Surrogate-model predictions

[ML-predicted r2SCAN+rVV10] SrAgP(101̄2) [P6₃/mmc] with a WSi₂(110) [I4/mmm] overlayer (remark: this method failed a lab check: work of separation): work of separation (WoS) = 1.8 J m-2
[ML-predicted r2SCAN+rVV10] Ba₂ZnAs₂(010) [Ibam] with a TiC(100) [Fm3̄m] overlayer (remark: this method failed a lab check: work of separation): work of separation (WoS) = 0.7 J m-2
[ML-predicted r2SCAN+rVV10] P63/mmc Er(10-11) on P4/nmm BaHI(001) (remark: this method failed a lab check: work of separation): work of separation (WoS) = 0.6 J m-2
[ML-predicted r2SCAN+rVV10] Fm-3m HgF2(110) on P-4m2 Si3Ge(112) [diamond structure (110)]: work of separation (WoS) = 3.4 J m-2
[ML-predicted r2SCAN+rVV10] Si₂N₂O(110) [Cmc2₁] with a Co(110) [Fm3̄m] overlayer (remark: this method failed a lab check: work of separation): work of separation (WoS) = 2 J m-2
[ML-predicted r2SCAN+rVV10] I-42m V3S(100) on Pm-3m NbO(100): work of separation (WoS) = 3.5 J m-2
[ML-predicted r2SCAN+rVV10] SrTiO₃(110) [Pm3̄m] with a CaZrO₃(010) [Pnma] overlayer: work of separation (WoS) = 1.7 J m-2
[ML-predicted r2SCAN+rVV10] Ba₂HfS₄(110) [I4/mmm] with a MnTe(0001) [P6₃/mmc] overlayer: work of separation (WoS) = 0.7 J m-2
[ML-predicted r2SCAN+rVV10] V₂AlC(0001) [P6₃/mmc] with an Ag(100) [Fm3̄m] overlayer: work of separation (WoS) = 3.2 J m-2
[ML-predicted r2SCAN+rVV10] P63/mmc Ti2AlC(0001) on Fd-3m TiW(100) [bcc (100)]: work of separation (WoS) = 3.7 J m-2
[ML-predicted r2SCAN+rVV10] P4/mbm Ta3B2(100) on I-42d AgInSe2(101) (remark: this method failed a lab check: work of separation): work of separation (WoS) = 2.5 J m-2
[ML-predicted r2SCAN+rVV10] TiSe(101̄0) [P6₃/mmc] with a NiSb₂(010) [Pnnm] overlayer: work of separation (WoS) = 0.7 J m-2
[ML-predicted r2SCAN+rVV10] Fm-3m Au(100) on P-421c Pd4S(100): work of separation (WoS) = 2.8 J m-2
[ML-predicted r2SCAN+rVV10] R-3m SrCN2(01-12) on Pnma CaTiO3(001): work of separation (WoS) = 1.3 J m-2
[ML-predicted r2SCAN+rVV10] RbErS₂(0001) [R3̄m] with an Ag₃PSe₄(010) [Pmn2₁] overlayer: work of separation (WoS) = 0.3 J m-2
[ML-predicted r2SCAN+rVV10] TeO₂(110) [P4₁2₁2] with a ZrTe(101̄1) [P6̄m2] overlayer (remark: this method failed a lab check: work of separation): work of separation (WoS) = 2.6 J m-2